Sb(0001)–ML PtSe$_{2}$ interface by ML-r2SCAN+rVV10 => unrelaxed work of separation W$_{sep}$ 0.3 J/m²
Ni(100)–ML ZrSe$_{2}$ interface by ML-r2SCAN+rVV10 => unrelaxed work of separation W$_{sep}$ 1.6 J/m²
monolayer BiOBr on Pb(110) by ML-r2SCAN+rVV10 => unrelaxed work of separation W$_{sep}$ 0.3 J/m²
W(110)–ML SnO interface by ML-r2SCAN+rVV10 => unrelaxed work of separation W$_{sep}$ 1.9 J/m²
NbN(100)–ML MoTe$_{2}$ interface by ML-r2SCAN+rVV10 => unrelaxed work of separation W$_{sep}$ 1.2 J/m²
Os(0001)–ML arsenene interface by ML-r2SCAN+rVV10 => unrelaxed work of separation W$_{sep}$ 2.0 J/m²
Nb(110)–ML α-In$_{2}$Se$_{3}$ (tetrahedral In down) interface by ML-r2SCAN+rVV10 => unrelaxed work of separation W$_{sep}$ 5.5 J/m²
TaSe$_{2}$–ML ZrSe$_{2}$ interface by ML-r2SCAN+rVV10 => unrelaxed work of separation W$_{sep}$ 0.3 J/m²